Si₀.₄₃₇₅Ge₀.₅₆₂₅/Si₀.₁₈₇₅Ge₀.₈₁₂₅ heterojunction on Si₀.₀₃Ge₀.₉₇(110) / ML-HSE06 with spin–orbit coupling (remark: this method failed a lab check) / conduction band lineup (Si₀.₁₈₇₅Ge₀.₈₁₂₅ measured from Si₀.₄₃₇₅Ge₀.₅₆₂₅): 0.11 eV
Sc2WO6 (space group C2/m), (10-1) surface / ML-r2SCAN / surface energy per unit area: 0.82 J/m²
Cu2ZnSnTe2Se2 (space group C2), (100) surface / ML-r2SCAN+rVV10 / surface energy per unit area: 0.47 J/m²
Nb2O5 (space group C2/m), W on Nb's site / ML-HSE06 (remark: further charges may be stable) / charge-state transition level (0/1+) referenced to the VBM: 3.22 eV
W₂CoB₂ (tungsten cobalt boride) (space group Immm), (112) surface / an ML model of the study of adsorption in HSE06+D4 (starting from r2SCAN's structures) / E_ads(O) from HSE06+D4: -1.33 eV
amorphous In–Ti–Sn–Al–O (19.2 at.% In, 8.5 at.% Ti, 7 at.% Sn, 2.2 at.% Al and 63.1 at.% O) / ML-r2SCAN+rVV10 (remark: a learned potential made the glass) / mass density (ρ): 6.05 g cm⁻³
B16H12N6O2 (space group P21/c) / ML-r2SCAN+rVV10 / valence-band hole effective mass: 6.4 m_0
amorphous Zr–Hf–O–N (32.5 at.% Zr, 1.4 at.% Hf, 62.8 at.% O and 3.3 at.% N) / ML-r2SCAN+rVV10 (remark: a learned potential made the glass) / formation energy: -3.55 eV/atom
amorphous Ta–Hf–Nb–O (17.8 at.% Ta, 7.4 at.% Hf, 4.4 at.% Nb and 70.4 at.% O) / ML-r2SCAN (remark: a learned potential made the glass) / static relative permittivity: 18.7
MgBiO(PO₄) (space group P-1) / ML-r2SCAN / enthalpy of formation: -2.34 eV/atom
Sc4AuCd3 (space group P4/mmm) / ML-r2SCAN / Drude plasma frequency: 4.01 eV
MgSe (magnesium selenide) (space group P-62m) / ML-r2SCAN / electron band mass: 0.248 m_0
YTaO4 (space group I41/a), As on Ta's site / ML-r2SCAN with HSE06 band edges (remark: further charges may be stable) / charge-state transition level (0/1+) referenced to the VBM: 1.13 eV
Ca12Y3Ir3WN17 (space group P-1) / ML-HSE06 / predicted band-gap energy: 0.52 eV
YC (space group Pbam), (010) surface / an ML model of the study of adsorption in HSE06 (starting from r2SCAN's structures) / HSE06 ΔE_ads(H): -1.13 eV
Zr₂TiGeO₈ (space group P2) / ML-r2SCAN / electron band mass: 4.2 m_0